Surrogate-model predictions

We ran ML-HSE06 on substitutional Cu on the Hf site adjacent to substitutional Nb on the Hf site (Cu<sub>Hf</sub>–Nb<sub>Hf</sub>) in monoclinic hafnium oxide and found that its complex binding energy (> 0 is attractive) for Fermi level at the host's own trapped hole's level is 0.03 eV.
When substitutional Na on the La site adjacent to substitutional Ti on the La site (Na<sub>La</sub>–Ti<sub>La</sub>) in A-lanthanum oxide is calculated with surrogate HSE06 (remark: shallow levels aren't counted), the (-/2-) double acceptor level above the valence band is 4.11 eV.
We ran ML-r2SCAN on V<sub>Au</sub>-mediated Ta<sub>Au</sub> diffusion in fcc gold (space group Fm-3m, No. 225) and found that its migration barrier is 1.01 eV.
We ran estimated HSE06 on substitutional Ga on the O site adjacent to substitutional Si on the Zr site (Ga<sub>O</sub>–Si<sub>Zr</sub>) in HfZrO<sub>4</sub> (HZO) (space group Pc, No. 7) (long-range-ordered alloy) and found that its complex binding energy (> 0 is attractive) for Ga<sub>O</sub>[+] + Si<sub>Zr</sub>[0] → (Ga<sub>O</sub>-Si<sub>Zr</sub>)[+] is 2.31 eV.
We ran ML-predicted HSE06 on N on Ge's site next to interstitial N in diamond-cubic Ge (space group Fd-3m) and found that its complex binding energy (> 0 is attractive) for Fermi level in the middle of the gap is 2.08 eV.
When substitutional O on the S site adjacent to substitutional Sn on the Mo site (O<sub>S</sub>–Sn<sub>Mo</sub>) in molybdenite (molybdenum disulfide) (space group P6<sub>3</sub>/mmc, No. 194) is calculated with estimated HSE06, the complex binding energy (> 0 is attractive) for O<sub>S</sub>[0] + Sn<sub>Mo</sub>[0] → (O<sub>S</sub>-Sn<sub>Mo</sub>)[0] is 0.25 eV.
When an Ag substitutional adjacent to an Au substitutional (Ag<sub>Si</sub>–Au<sub>Si</sub>) in diamond cubic silicon is calculated with ML-predicted HSE06 (remark: shallow levels aren't counted), the (-/2-) double acceptor level above the valence band is 1.05 eV.
We ran surrogate HSE06 on substitutional Sn on the Al site adjacent to Be in an interstitial position (Sn<sub>Al</sub>–Be<sub>i</sub>) in alpha-alumina and found that its complex binding energy (> 0 is attractive) for neutral defects is 1.58 eV.
When La on Al's site next to Sc on Al's site in wurtzite AlN (space group P63mc) is calculated with estimated HSE06, the complex binding energy (> 0 is attractive) for neutral defects is 0 eV.
When substitutional Cl on the N site adjacent to substitutional Ge on the Ga site (Cl<sub>N</sub>–Ge<sub>Ga</sub>) in α-gallium nitride is calculated with ML-HSE06, the complex binding energy (> 0 is attractive) for Cl<sub>N</sub>[2+] + Ge<sub>Ga</sub>[+] → (Cl<sub>N</sub>-Ge<sub>Ga</sub>)[3+] is -1.36 eV.
When V<sub>C</sub>-mediated Br<sub>C</sub> diffusion in diamond-cubic carbon (space group Fd-3m, No. 227) (-1 charge state) is calculated with ML-predicted r2SCAN, the migration barrier is 8.94 eV.
When As on O's site next to Si on Zn's site in wurtzite ZnO (space group P63mc) is calculated with ML-HSE06, the complex binding energy (> 0 is attractive) for Fermi level in the middle of the gap is 1.2 eV.